formula & theory & remark & static k value \\
\hline
amorphous Si–Hf–Sn–Zn–O (23.1 at.% Si, 7.5 at.% Hf, 1.7 at.% Sn, 1.7 at.% Zn and 66.1 at.% O) & ML-DFT (r2SCAN) & a learned potential made the glass & 6.40 \\